ScHO in No. 14
functional: ML-r²SCAN
electronic permittivity by r2SCAN: 5.0

Cu$_3$Au(111)/Ta$_2$O$_5$(100) interface
functional: ML-r2SCAN+rVV10 with HSE06 band edges
electron barrier: 0.6 eV

a-Ga$_{65}$H$_{35}$ (2.168 g/cc)
functional: ML-r2SCAN+rVV10
remark: a learned potential made the glass
Young's modulus: 86 GPa

NiRe2O6 in P42/mnm
functional: ML-r²SCAN
bulk modulus: 247 GPa

I$_4$O$_9$ in No. 148
functional: ML-r2SCAN+D4
shear modulus: 20 GPa

a-Ge$_{26}$Si$_{45}$As$_{29}$
functional: ML-r2SCAN+rVV10
remark: a learned potential made the glass
formation energy: 0.1 eV/atom

junction between Ge and Hg$_{0.3125}$Zn$_{0.5625}$Cd$_{0.125}$S$_{0.125}$Se$_{0.875}$, (001) orientation, at the in-plane lattice constant of GaSb
functional: ML-HSE06 + spin-orbit coupling
remark: this method failed a lab check
hole barrier from the first layer into the second: 1.1 eV

TaSnGeBi$_2$Se in No. 1
functional: ML-r2SCAN+rVV10
shear modulus: 27 GPa

Pb$_{13}$Pd$_4$Sr$_3$ in No. 51, (010) face
functional: an ML model of the study of adsorption in HSE06 (starting from r2SCAN's structures)
adsorption energy of H by HSE06: 0.1 eV

Bi(01-12)/1L-MoSi$_2$N$_4$ junction
functional: ML-r2SCAN+rVV10
unrelaxed work of separation: 0.3 J/m²

CsBe2VF8 in R-3
functional: ML-r2SCAN+U and HSE06
electronic permittivity: 2.0

Tl2SeO3 in P-3m1
functional: ML-r2SCAN+rVV10
predicted band gap: 2.7 eV

HfSc$_2$MgN$_4$ in No. 10, C replacing N
functional: ML-r2SCAN with HSE06 band edges
remark: further charges may be stable
transition level above valence band (0/-1): 0.4 eV

InRu on amorphous HfO$_2$
functional: ML-r²SCAN
remark: a learned potential made the glass; this method failed a lab check
effective work function: 3.9 eV

IrNiP in No. 62
functional: ML-r²SCAN
formation energy: -0.5 eV per atom

junction between SrTiO$_3$ and Y$_{0.5}$Bi$_{0.5}$GaO$_3$, (001) orientation, at the in-plane lattice constant of SrTiO$_3$
functional: an ML model of a dielectric-dependent hybrid + spin-orbit coupling
remark: this method failed a lab check
electron barrier from the first layer into the second: 1.5 eV

Ti$_8$BC$_7$ in No. 225, neutral C vacancy, carbon chemical potential at its upper limit
functional: ML-r²SCAN
formation energy: 1.0 eV

amorphous 58.7B$_2$O$_3$·30.2HfO$_2$·11.1ZnO
functional: ML-r2SCAN+rVV10
remark: a learned potential made the glass
Young's modulus: 59 GPa

a-As$_{39}$Se$_{35}$S$_{26}$
functional: ML-r2SCAN with HSE06's shift
remark: a learned potential made the glass; this method failed a lab check
predicted Tauc gap: 1.7 eV

RhBiS in No. 198, N replacing S
functional: ML-HSE
remark: further charges may be stable
transition level above valence band (0/-1): 0.5 eV

Sr$_3$P$_4$(110) covered by Cu$_2$ZnSnSe$_4$(100)
functional: ML-r2SCAN+rVV10
remark: this method failed a lab check
work of separation: 1.0 J/m²

LiGeSe2 in Cmmm
functional: ML-GW (G0W0 from r2SCAN)
predicted band gap: 1.9 eV

Co$_2$SrGe$_2$ in No. 139
functional: ML-r2SCAN+rVV10
predicted band gap: 0.0 eV

a-Hf$_{0.56}$La$_{0.44}$O$_{1.083}$N$_{0.464}$
functional: ML-r²SCAN
remark: a learned potential made the glass
static dielectric constant: 24

MoSb$_2$O$_8$ in No. 4, (001) face
functional: ML-r²SCAN
ionization potential: 8.5 eV

TiGaAcBaO$_6$ in No. 216
functional: ML-HSE
predicted band gap: 4.7 eV

amorphous Si62P27Zn5Sr6 oxide
functional: ML-r2SCAN+rVV10
remark: a learned potential made the glass
density: 2.5 g/cm³

VTiK$_5$OF$_{12}$ in No. 146
functional: ML-r²SCAN
static dielectric constant: 7

BP(001)/ErS interface
functional: ML-r²SCAN
interface energy: 0.7 J/m²

amorphous 76.5SiO$_2$·17.3La$_2$O$_3$·6.2Sc$_2$O$_3$
functional: ML-r²SCAN
remark: a learned potential made the glass
formation energy: -3.2 eV/atom

VB$_2$(10-11) covered by Ti$_3$InN(100)
functional: ML-r2SCAN+rVV10
remark: this method failed a lab check
work of separation: 3.9 J/m²

crystalline Zr$_3$HfN$_4$ on amorphous Al$_2$O$_3$, interfacial oxygen 2 nm⁻²
functional: ML-r²SCAN
remark: a learned potential made the glass; this method failed a lab check
effective work function: 3.8 eV